Machine-learning estimates, not calculations

[ML-estimated HSE06] monoclinic HfO2 (space group P21/c), Zr on Hf's site next to interstitial Na: pairing energy ((Zr_{Hf}–Na_{i})^+ formed from Zr_{Hf}^0 + Na_{i}^+, energy cost of separating the pair) = 0.04 eV
[ML-predicted HSE06] low quartz (silica), complex formed by an interstitial F atom and an O interstitial: pairing energy ((F_{i}–O_{i})^- formed from F_{i}^- + O_{i}^0, energy cost of separating the pair) = 0.91 eV
[estimated HSE06] rhombohedral lanthanum aluminate (space group R-3c, rhombohedral), complex formed by a F atom occupying an O lattice site and a Sc atom occupying an Al lattice site: pairing energy ((F_{O}–Sc_{Al})^+ formed from F_{O}^+ + Sc_{Al}^0, energy cost of separating the pair) = 0.15 eV
[ML-predicted HSE06] hexagonal gallium nitride, complex formed by a Re atom occupying a Ga lattice site and a Sr atom occupying a Ga lattice site: pairing energy ((Re_{Ga}–Sr_{Ga})^2+ formed from Re_{Ga}^3+ + Sr_{Ga}^-, energy cost of separating the pair) = 1.54 eV
[surrogate HSE06] monoclinic zirconia, complex formed by a Cu atom occupying a Zr lattice site and an interstitial H atom: pairing energy ((Cu_{Zr}–H_{i})^+ formed from Cu_{Zr}^0 + H_{i}^+, energy cost of separating the pair) = 0.67 eV
[surrogate HSE06] zircon-type hafnium silicate, complex formed by a Ge atom occupying a Si lattice site and an interstitial Ni atom: pairing energy (E_F = E_v + E_g/2, energy cost of separating the pair) = 0.4 eV
[surrogate HSE06] 3C-gallium phosphide, complex formed by a Nb atom occupying a Ga lattice site and a Ti atom occupying a Ga lattice site: pairing energy ((Nb_{Ga}–Ti_{Ga})^- formed from Nb_{Ga}^0 + Ti_{Ga}^-, energy cost of separating the pair) = 0.2 eV
[estimated HSE06] zinc-blende indium phosphide (space group F-43m, cubic), complex formed by a La atom occupying an In lattice site and a Zn atom occupying an In lattice site: pairing energy (neutral pair from neutral constituents, energy cost of separating the pair) = 0.08 eV
[ML-estimated HSE06] α-SnO (space group P4/nmm), C on Sn's site next to Ge on Sn's site: pairing energy (E_F = E_v + E_g/2, energy cost of separating the pair) = 0.12 eV
[ML-predicted HSE06] 3C-silicon carbide, complex formed by a missing C atom and an interstitial F atom: pairing energy ((V_{C}–F_{i})^0 formed from V_{C}^+ + F_{i}^-, energy cost of separating the pair) = 2.36 eV
[ML-HSE06] 2H-tungsten diselenide, complex formed by an In atom occupying a W lattice site and an interstitial N atom: pairing energy (p-type limit, E_F = E_v, energy cost of separating the pair) = 1.17 eV
[surrogate HSE06] boron nitride (space group F-43m, cubic), complex formed by a Ge atom occupying a B lattice site and a missing N atom: pairing energy ((Ge_{B}–V_{N})^- formed from Ge_{B}^0 + V_{N}^-, energy cost of separating the pair) = 6.19 eV
[ML-estimated HSE06] rutile SnO2 (space group P42/mnm), Sn on O's site next to W on Sn's site: pairing energy ((Sn_{O}–W_{Sn})^2+ formed from Sn_{O}^0 + W_{Sn}^2+, energy cost of separating the pair) = 1.21 eV
[ML-predicted HSE06] CuAu-I ordered In0.5Ga0.5As (space group P-4m2, tetragonal), complex formed by a Nb atom occupying an In lattice site and a missing As atom, ordered alloy structure: pairing energy ((Nb_{In}–V_{As})^+ formed from Nb_{In}^0 + V_{As}^+, energy cost of separating the pair) = 0.33 eV
[surrogate HSE06] alpha-Al2O3 (space group R-3c), C on Al's site next to Ta on Al's site: pairing energy (p-type limit, E_F = E_v, energy cost of separating the pair) = -0.3 eV
[surrogate HSE06] HfZrO4 (space group Pc), F on O's site next to Ta on Zr's site, an ordered alloy: pairing energy ((F_{O}–Ta_{Zr})^3- formed from F_{O}^0 + Ta_{Zr}^3-, energy cost of separating the pair) = 0.51 eV
[ML-predicted HSE06] rutile germanium dioxide (space group P4_2/mnm, tetragonal), complex formed by a Cl atom occupying an O lattice site and a Mg atom occupying a Ge lattice site: pairing energy (E_F = E_v + E_g/2, energy cost of separating the pair) = 1.36 eV
[estimated HSE06] zircon-type ZrSiO4, complex formed by a La atom occupying a Zr lattice site and a Ta atom occupying a Zr lattice site: pairing energy (neutral pair from neutral constituents, energy cost of separating the pair) = 5 eV
[surrogate HSE06] wurtzite AlN (space group P63mc), Zn on Al's site next to Zn on Al's site: pairing energy (n-type limit, E_F = E_c, energy cost of separating the pair) = -0.6 eV
[estimated HSE06] A-type lanthanum oxide, complex formed by an As atom occupying a La lattice site and a Sn atom occupying a La lattice site: pairing energy ((As_{La}–Sn_{La})^3+ formed from As_{La}^2+ + Sn_{La}^+, energy cost of separating the pair) = 0.33 eV
[ML-HSE06] c-silicon, complex formed by a substitutional In atom and an interstitial N atom: pairing energy ((In_{Si}–N_{i})^- formed from In_{Si}^- + N_{i}^0, energy cost of separating the pair) = 0.47 eV
[surrogate HSE06] α-calcium fluoride, complex formed by an Al atom occupying a Ca lattice site and a Mg atom occupying a Ca lattice site: pairing energy (neutral pair from neutral constituents, energy cost of separating the pair) = 0.32 eV
[estimated HSE06] beta-Ga2O3 (space group C2/m), Ni on Ga's site next to Zn on Ga's site: pairing energy ((Ni_{Ga}–Zn_{Ga})^0 formed from Ni_{Ga}^+ + Zn_{Ga}^-, energy cost of separating the pair) = 0.54 eV
[surrogate HSE06] zinc-blende ZnTe, complex formed by an interstitial Co atom and an interstitial Cr atom: pairing energy (p-type limit, E_F = E_v, energy cost of separating the pair) = -0.31 eV
[ML-estimated HSE06] 2H-tungsten disulfide (space group P6_3/mmc, hexagonal), complex formed by a Ni atom occupying a W lattice site and a W antisite on the S site: pairing energy ((Ni_{W}–W_{S})^3- formed from Ni_{W}^2- + W_{S}^-, energy cost of separating the pair) = 0.3 eV
[ML-estimated HSE06] MgO (space group Fm-3m), As on Mg's site next to N on O's site: pairing energy (E_F = E_v + E_g/2, energy cost of separating the pair) = 1.81 eV
[surrogate HSE06] sphalerite zinc selenide, complex formed by a C atom occupying a Se lattice site and a S atom occupying a Se lattice site: pairing energy (E_F = E_v + E_g/2, energy cost of separating the pair) = 0.12 eV
[ML-HSE06] IGZO (space group P2/m, monoclinic), complex formed by a Ge atom occupying an In lattice site and an O interstitial, ordered alloy structure: pairing energy (neutral pair from neutral constituents, energy cost of separating the pair) = 0.35 eV
[ML-HSE06] wurtzite ZnO (space group P63mc), C on O's site next to Mg on Zn's site: pairing energy ((C_{O}–Mg_{Zn})^+ formed from C_{O}^+ + Mg_{Zn}^0, energy cost of separating the pair) = 0.01 eV
[ML-estimated HSE06] β-Si3N4 (space group P63/m), Br on N's site next to interstitial Na: pairing energy ((Br_{N}–Na_{i})^3+ formed from Br_{N}^2+ + Na_{i}^+, energy cost of separating the pair) = -1.07 eV
[estimated HSE06] disilicon dinitride oxide (space group Cmc2_1, orthorhombic), complex formed by a C atom occupying an O lattice site and a Te atom occupying a N lattice site: pairing energy ((C_{O}–Te_{N})^3+ formed from C_{O}^+ + Te_{N}^2+, energy cost of separating the pair) = 0.82 eV
[ML-predicted HSE06] cubic Y2O3 (space group Ia-3), As on O's site next to Sc on Y's site: pairing energy ((As_{O}–Sc_{Y})^0 formed from As_{O}^0 + Sc_{Y}^0, energy cost of separating the pair) = 0.62 eV